| crystal | symmetry | functional | result |
|---|---|---|---|
| CoFGa2HMo2O19P4V3 | Pm | ML-r2SCAN+U | Young's modulus E 123 GPa |
| S6Sb2SnSr | C2/c | ML-r2SCAN | cohesive energy (E_coh) 3.55 eV/atom |
| B2Ir2Tl | Fddd | ML-r2SCAN | incompressibility K 180 GPa |
| Al3Hf2Mn | P6_3/mmc | ML-r2SCAN | reflectance at 633 nm 55.0 % |
| CuErS3Sn | Pnma | ML-r2SCAN | lattice vibrational free energy at 600 K -172 meV/atom |
| C13H13ClFAsO6 | P2_1 | ML-r2SCAN+rVV10 | cohesive energy (E_coh) 4.79 eV/atom |
| As2MgRaRb2 | P-4m2 | ML-r2SCAN+rVV10 | effective hole mass along the crystallographic c axis 2.87 mₑ |
| LiNaO6PbTe | Pnn2 | ML-r2SCAN | cohesive energy including spin-orbit coupling 3.76 eV/atom |
| CrNdPd3 | Cmcm | ML-r2SCAN | reflectance at 450 nm 50.1 % |
| potassium dichromate(VI) (K2Cr2O7) | C2/c | ML-DD-r2SCANH with spin-orbit coupling | offset of the lowest direct gap above the band gap computed with DD-r²SCANH 0.014 eV |
| Al2NiTi6 | P-62m | ML-r2SCAN | reflectance at 450 nm 51.3 % |
| AlMg2O6Sb | R3 | ML-PBEsol | Young's modulus E 275 GPa |